Values estimated by a neural network for possibly hypothetical materials (not calculations)

| compound | symmetry | functional | result |
|---|---|---|---|
| LiNd₂HO₃ | #71 | ML-r²SCAN, quasi-harmonic to first order | average linear CTE at 300 K (r2SCAN) 12.9 ppm/°C |
| CoCuZn₂Sb₂ | #123 | ML-r²SCAN, quasi-harmonic to first order | average linear CTE at 300 K (r2SCAN) 16.0 ppm/°C |
| DyTaN₂ | #62 | ML-r²SCAN, quasi-harmonic to first order | average linear CTE at 300 K (r2SCAN) 6.2 ppm/°C |
| VGa₂RuAu₂ | #25 | ML-DFT (r2SCAN) | mean linear CTE at 300 K 12.7 ppm/°C |
| Ca₂SiO₄ (dicalcium silicate) | #62 | ML-DFT (r2SCAN) | mean linear CTE at 300 K 7.9 ppm/°C |
| La₂WO₆ | #136 | ML-r²SCAN, quasi-harmonic to first order | average linear CTE at 300 K (r2SCAN) 4.0 ppm/°C |
| Hf₅Ge₃ | #193 | ML-DFT (r2SCAN) | mean linear CTE at 300 K 7.9 ppm/°C |
| Y₄FeGa₃ | #25 | ML-r²SCAN, quasi-harmonic to first order | average linear CTE at 300 K (r2SCAN) 11.9 ppm/°C |
| Zn₁₂Cd₈Te₁₅Se₅ | #15 | ML-r²SCAN+rVV10 | mean linear CTE at 300 K 6.7 ppm/°C |
| NaAuO₂ (sodium aurate) | #12 | ML-r²SCAN, quasi-harmonic to first order | average linear CTE at 300 K (r2SCAN) 18.9 ppm/°C |
| La₂Si₇W₂O₂₂ | #164 | ML-DFT (r2SCAN) | mean linear CTE at 300 K 2.1 ppm/°C |
| CaCoGe₂ | #63 | ML-DFT (r2SCAN) | mean linear CTE at 300 K 13.7 ppm/°C |